We used a machine-learned model to estimate what the named method would give for every value below; these are not calculations or measurements. Some random noise has been added.

For one Pd atom in an interstitial position located at the Si(001)/NbIr boundary (remark: an idealized interface), the segregation energy (final minus initial energy as the dopant leaves the semiconductor interior for the best interface site) expected from ML-predicted r2SCAN is about -1.7 eV.
Note that the ML-predicted r2SCAN segregation energy (dopant energy at the best interface site minus that inside the semiconductor) for Al occupying one Si site at the interface of Pd (fcc) on Si(111) (remark: an idealized interface) is -1.7 eV.
Applied to Al on a host lattice site at the junction of PdTe and Si(111) (remark: an idealized interface), ML-predicted r2SCAN gives the bulk-to-interface segregation energy as -2.1 eV.
What does ML-predicted r2SCAN give for the segregation energy (final minus initial energy as the dopant leaves the semiconductor interior for the best interface site) of an interstitial Mn atom at the boundary between Si(001) and a film of Sc3Si5 (remark: an idealized interface)? -1.9 eV.
With ML-predicted r2SCAN, the segregation energy (negative when the best interface site is more stable than a site inside the semiconductor) for an interface between ZrRh3 and Si(001) containing the N_Si substitutional defect (remark: an idealized interface) is -2.5 eV.
Modelling a single Au interstitial sitting between the Yb3Si5 (AlB2 type with ordered vacancies) film and the SiGe(001) surface (remark: an idealized interface) with ML-predicted r2SCAN, one finds that the segregation energy per dopant atom is -4.17 eV.
ML-predicted r2SCAN predicts the segregation energy per atom (most stable interface position minus a position inside the semiconductor) for an interstitial Sc atom sitting between the Mg film and the Ge(001) surface (remark: an idealized interface) to be -0.9 eV.
Property: interface segregation energy (referenced to the dopant inside the semiconductor, negative if the best interface site attracts it); system: Al on the Si sublattice where Pb (fcc) meets Si(110) (remark: an idealized interface); ML-predicted r2SCAN value: about -1.1 eV.
Here the minimum segregation energy (interface minus semiconductor interior, at the most favourable site) for one Nb atom in an interstitial position at an interface site in the EuSi2 (ThSi2 type)/Ge(110) stack (remark: an idealized interface) is given by ML-predicted r2SCAN as -4.1 eV.
